Calculated results with some random noise added

We ran approximate HSE06 on a V_O vacancy beside lanthanum in place of one hafnium atom in polar orthorhombic HfO2 and found that its ε(-1/-3) above the valence band maximum is 4.78 eV.

When the nearest-neighbour configuration of F substituting for O and W on the Hf sublattice in Hf0.5Zr0.5O2 in hafnia's polar orthorhombic form, with Hf and Zr in alternate (001) planes is calculated with approximate HSE06, the +2/+1 charge-state transition energy above the VBM is 3.53 eV.

We ran approximate HSE06 on the C_Si-N_i pair in 4H-SiC (remark: C_Si–N_i(-1) can rearrange into a lower defect; C_Si–N_i can rearrange into a lower defect; N_i can rearrange into a lower defect) and found that its binding energy with the Fermi level at the conduction band's bottom is 2.03 eV.